Properties predicted by machine learning for real and hypothetical materials (not calculations):

At the ML-r2SCAN with HSE06 band edges level, the WB2/F-terminated diamond (111) interface (remark: this method failed a lab check) shows an electron barrier of 1.00 eV.

According to ML-r2SCAN with HSE06 band edges, YRh on 3C-SiC(001) (remark: this method failed a lab check) has an electron barrier of 0.52 eV.

At the ML-r2SCAN with HSE06 band edges level, YPt3 on α-Ga2O3(0001) (remark: this method failed a lab check) shows an electron barrier of 0.70 eV.

At the ML-r2SCAN with HSE06 band edges level, the VIr/BP (001) interface (remark: this method failed a lab check) shows an electron barrier of 1.15 eV.

According to ML-r2SCAN with HSE06 band edges, the Rh3Se8/AlN (10-10) interface (remark: this method failed a lab check) has an electron barrier of 3.05 eV.

According to ML-r2SCAN with HSE06 band edges, the Hf3Si2/6H-SiC (0001) interface (remark: this method failed a lab check) has an electron barrier of 0.72 eV.

At the ML-r2SCAN with HSE06 band edges level, the Pd5In3/AlGaAs2 (001) interface (remark: this method failed a lab check) shows an electron barrier of 1.00 eV.

At the ML-r2SCAN with HSE06 band edges level, the Sc2Sb/O-terminated diamond (110) interface (remark: this method failed a lab check) shows an electron barrier of 3.29 eV.

According to ML-r2SCAN with HSE06 band edges, the BePd/ZnO (000-1) interface (remark: this method failed a lab check) has an electron barrier of 0.31 eV.

According to ML-r2SCAN with HSE06 band edges, ScPt on α-Ga2O3(0001) (remark: this method failed a lab check) has an electron barrier of 0.10 eV.

At the ML-r2SCAN with HSE06 band edges level, LaCu2 on AlGaN2(0001) (remark: this method failed a lab check) shows an electron barrier of 1.07 eV.

At the ML-r2SCAN with HSE06 band edges level, Ti2N on GaAs(110) (remark: this method failed a lab check) shows an electron barrier of 0.53 eV.

At the ML-r2SCAN with HSE06 band edges level, the PdSi/4H-SiC (000-1) interface (remark: this method failed a lab check) shows an electron barrier of 1.70 eV.

According to ML-r2SCAN with HSE06 band edges, the Pt3Si/GaAs (100) interface (remark: this method failed a lab check) has an electron barrier of 0.73 eV.

According to ML-r2SCAN with HSE06 band edges, the Ca5Ag3/GaN (10-10) interface (remark: this method failed a lab check) has an electron barrier of 1.10 eV.

According to ML-r2SCAN with HSE06 band edges, the Re/ZnO (0001) interface (remark: this method failed a lab check) has an electron barrier of -0.23 eV.

At the ML-r2SCAN with HSE06 band edges level, HfIr3 on α-Ga2O3(0001) (remark: this method failed a lab check) shows an electron barrier of 0.57 eV.

According to ML-r2SCAN with HSE06 band edges, the ZrNi3/GaAs (110) interface (remark: this method failed a lab check) has an electron barrier of 0.51 eV.

According to ML-r2SCAN with HSE06 band edges, NbPd3 on GaN(0001) (remark: this method failed a lab check) has an electron barrier of 1.04 eV.

According to ML-r2SCAN with HSE06 band edges, IrGa on SiGe(001) (remark: this method failed a lab check) has an electron barrier of 0.79 eV.

At the ML-r2SCAN with HSE06 band edges level, the ErAu/AlN (000-1) interface (remark: this method failed a lab check; 4f levels left out) shows an electron barrier of 2.00 eV.

At the ML-r2SCAN with HSE06 band edges level, the TiCu2Al/ZnO (10-10) interface (remark: this method failed a lab check) shows an electron barrier of -0.23 eV.

According to ML-r2SCAN with HSE06 band edges, the Pd5B2/InP (110) interface (remark: this method failed a lab check) has an electron barrier of 0.37 eV.

According to ML-r2SCAN with HSE06 band edges, the MnSi/GaN (0001) interface (remark: this method failed a lab check) has an electron barrier of 0.78 eV.

At the ML-r2SCAN with HSE06 band edges level, the ScGa/ZnS (110) interface (remark: this method failed a lab check) shows an electron barrier of 0.92 eV.

At the ML-r2SCAN with HSE06 band edges level, the ScAl3/SiGe (110) interface (remark: this method failed a lab check) shows an electron barrier of 0.56 eV.

According to ML-r2SCAN with HSE06 band edges, the RuSb/GaAs (110) interface (remark: this method failed a lab check) has an electron barrier of 0.73 eV.

At the ML-r2SCAN with HSE06 band edges level, La3Se4 on GaAs(110) (remark: this method failed a lab check) shows an electron barrier of 0.52 eV.

According to ML-r2SCAN with HSE06 band edges, FeB4 on AlAs(001) (remark: this method failed a lab check) has an electron barrier of 0.79 eV.

According to ML-r2SCAN with HSE06 band edges, the Pt2Ge/β-Ga2O3 (001) interface (remark: this method failed a lab check) has an electron barrier of 1.12 eV.

According to ML-r2SCAN with HSE06 band edges, the SrSi/Ge (100) interface (remark: this method failed a lab check) has an electron barrier of 0.44 eV.

At the ML-r2SCAN with HSE06 band edges level, the Mo/F-terminated diamond (100) interface (remark: this method failed a lab check) shows an electron barrier of 0.90 eV.